{"formula": "Cu(111) deposited on Mo2N(001)", "xc": "ML-r2SCAN+rVV10", "remark": "this method failed a lab check", "ideal work of separation [J m-2]": 3.02}
{"formula": "Dy2Zr9Cu24Pt", "sg": "Pm-3m", "xc": "ML-r2SCAN", "E_f [eV atom⁻¹]": -0.18}
{"formula": "HfAg5GeAs3S10", "sg": "Amm2", "xc": "ML-r2SCAN", "effective mass of a hole (m*h) [m0]": 0.78}
{"formula": "rhombohedral CuRhO2(10-14)/wurtzite-stannite Cu2MgSiSe4(010) heterojunction", "xc": "ML-r2SCAN+rVV10 with HSE06 band edges", "band offset VBM(film) − VBM(substrate) [eV]": -0.11}